| Crystal | Method | Electron barrier [eV] |
|---|---|---|
| PbF2(111) (fluorite structure)–Ti(0001) interface | ML-r²SCAN+rVV10 with HSE06 band edges | 2.06 |
| Al-terminated LiAlO2(101) (γ-LiAlO2 structure)–Tl(0001) interface | ML-r²SCAN+rVV10 with HSE06 band edges | 2.82 |
| Sn-terminated CaSnO3(010) (orthorhombic perovskite structure)–Cr(110) interface | ML-r²SCAN+rVV10 with HSE06 band edges | 0.63 |
| LiTaO3(10−10) (lithium niobate structure)–TiN(001) interface | ML-r²SCAN+rVV10 with HSE06 band edges | 0.69 |
| CdF2(110) (fluorite structure)–La(111) interface | ML-r²SCAN+rVV10 with HSE06 band edges | -0.09 |
| La2SiO5(100) (X1 oxyorthosilicate structure)–Fe(110) interface | ML-r²SCAN+rVV10 with HSE06 band edges | 2.27 |
| BeO(10−10) (wurtzite structure)–W(110) interface | ML-r²SCAN+rVV10 with HSE06 band edges | 5.20 |
| Sr-terminated SrHfO3(101) (orthorhombic perovskite structure)–Bi(0001) interface | ML-r²SCAN+rVV10 with HSE06 band edges | 3.53 |